Machine-learning estimates, not calculations

formula; functional; remark; W_sep [J m⁻²]
Im-3m Mo(100) on Fdd2 Ba3P4(100); surrogate r2SCAN+rVV10; this method failed a lab check: work of separation; 3
Pm-3m HfIr3(111) on P6/mmm ScB2(0001); surrogate r2SCAN+rVV10; -; 5.9
YRh2(110) on Au(111); surrogate r2SCAN+rVV10; -; 3.3
Pm-3m YZn(100) on Pm-3m TbZn(100); surrogate r2SCAN+rVV10; -; 3.1
Pd(111) on Cu2O(111) (cuprite structure); surrogate r2SCAN+rVV10; this method failed a lab check: a work of adhesion's change between two substrates; 2.2
HfC(100) on Ta4N5(001); surrogate r2SCAN+rVV10; -; 2.6
HfIr3(110) on TiSb2(112); surrogate r2SCAN+rVV10; -; 4.1
Sr(10-10) on DyH2(110); surrogate r2SCAN+rVV10; -; 0.9
TaIr3(111) on ScPd3(111); surrogate r2SCAN+rVV10; -; 4.9
Hf2Te(100) on YAlO3(100); surrogate r2SCAN+rVV10; this method failed a lab check: work of separation; 1.5
LiPd(10-11) on Hf3AlN(001); surrogate r2SCAN+rVV10; -; 2.7
TaRu(110) on Na(110); surrogate r2SCAN+rVV10; -; 1.5
Ti3AlN(111) on Al(110); surrogate r2SCAN+rVV10; -; 2.9
hexagonal C(0001) on SrSn(010); surrogate r2SCAN+rVV10; -; 0.5
PdCoO2(0001) on HfB12(110); surrogate r2SCAN+rVV10; -; 5.4
R-3 Y6WO12(10-11) on P-3m1 BaMg2Bi2(0001); surrogate r2SCAN+rVV10; -; 1.8
YH2(111) on TbTe(100); surrogate r2SCAN+rVV10; -; 1
Im-3m Nb(110) on I-42m Cu2CdGeTe4(110); surrogate r2SCAN+rVV10; this method failed a lab check: work of separation; 2.6
Ir3Si(001) on Sr2ZnN2(001); surrogate r2SCAN+rVV10; this method failed a lab check: work of separation; 2.3
ZrSiO4(100) on Sm2O2Te(101); surrogate r2SCAN+rVV10; -; 1.1
Y2BiO2(103) on NdCd(110); surrogate r2SCAN+rVV10; -; 1.4
NbSb2(20-1) on InBr(010); surrogate r2SCAN+rVV10; this method failed a lab check: work of separation; 0.5
Imm2 Cu2GeTe3(010) on P63/mmc Ti2GaN(10-10); surrogate r2SCAN+rVV10; -; 1.2
P-421c Pd4Se(100) on Fm-3m Cu(111); surrogate r2SCAN+rVV10; -; 3.4